Output of a DFT surrogate for possibly hypothetical materials (not simulated directly)

* V2MgGeS4 (I-42m), Li on Mg's site: ML-r2SCAN with HSE06 band edges (remark: further charges may be stable) (0/-) defect level above the top of the valence band 0.23 eV
* Ir(110)/1L-BiOCl contact: ML-r2SCAN+rVV10 with HSE06 band edges (remark: this method failed a lab check) Schottky barrier Φ_n -0.23 eV
* Fm-3m K2Se(111) on P3221 CaIr2P2(10-10): ML-r2SCAN+rVV10 with HSE06 band edges valence band discontinuity ΔE_v (positive if higher in K2Se) -2.10 eV
* MnAlFe4Si2Ni16 (C2/m): ML-r2SCAN, quasi-harmonic to first order direction-averaged linear expansion coefficient α_L(300 K) computed with the r2SCAN functional 10.9 10⁻⁶/K
* In0.5Ga0.5As0.1875P0.375Sb0.4375–InxAl1−xAs (x = 0.125) heterointerface, strained to InP (001): ML-HSE06+SOC (remark: this method failed a lab check) valence band discontinuity ΔE_v (positive if higher in In0.5Ga0.5As0.1875P0.375Sb0.4375) 0.72 eV
* La-Rh-Zn compound La3RhZn2 (Cmmm), Va(Zn)^0 defect, Zn-rich: ML-DFT-r2SCAN formation energy 0.85 eV
* Ca10GaAg3Se2S11 (Cmcm): ML-DFT-HSE06 predicted bandgap 2.47 eV
* NiAl(110) on CaWO4(112): ML-r2SCAN+rVV10 with HSE06 band edges Schottky barrier Φ_n 1.17 eV
* ordered Mg0.5Zn0.5S (R3m): ML-r2SCAN+rVV10 electron effective mass m* 0.235 mₑ
* manganese iron germanide MnFe3Ge2 (P6_3/mmc), (0001) surface: ML-DFT-r2SCAN r2SCAN E_ad(NH3) -0.98 eV
* amorphous TaNbOx (Ta:Nb = 93:7): ML-DFT-r2SCAN (remark: a learned potential made the glass) total dielectric constant (electronic + ionic) 19.8
* calcium iron germanide CaFeGe2 (Cmcm): ML-DFT-r2SCAN average linear thermal expansivity at T = 300 K 15.8 10⁻⁶/K
* amorphous Ti0.52Hf0.48Ox: ML-DFT-r2SCAN (remark: a learned potential made the glass) total dielectric constant (electronic + ionic) 24.0
* KGe3AsP2 (Pnma), (001) surface, from the bulk band edges: ML-r2SCAN+rVV10 valence band maximum below the vacuum level 3.17 eV
* rhodium zinc boride Rh4ZnB3 (Pmmm), (001) surface: ML-DFT-r2SCAN surface energy per unit area 1.81 J m-2
* ZrSi3 on amorphous Al2O3 with 2 O/nm² between them: ML-DFT-r2SCAN (remark: a learned potential made the glass) ideal work of separation with unrelaxed surfaces 2.09 J m-2
* Na-Li compound Na13Li (C2/m): ML-DFT-r2SCAN Drude plasma energy ħΩ_p 4.94 eV
* amorphous Ge0.48Si0.29Te0.16S0.07: ML-r2SCAN+rVV10 (remark: a learned potential made the glass) formation energy 0.09 eV per atom
* BiSbSe2S (C2/m): ML-r2SCAN+D4 predicted bandgap 0.98 eV
* Na6Ge2S7 (C2/c), at 300 K: ML-DFT-r2SCAN k_L (no isotope scattering) 0.59 W/mK
* NiIn2Se4 (Imma): ML-r2SCAN and PBEsol+U high-frequency dielectric constant 12.4
* K2AlSO4F3 (Pbcn): ML-r2SCAN+U effective hole mass 13.8 mₑ
* AlInP2(100) [zincblende (110)]/SrS(100) heterojunction: ML-r2SCAN+rVV10 with HSE06 band edges valence band discontinuity ΔE_v (positive if higher in AlInP2) 1.02 eV
* amorphous Si83B17 oxynitride with 23% N: ML-DFT-r2SCAN (remark: a learned potential made the glass) total dielectric constant (electronic + ionic) 4.50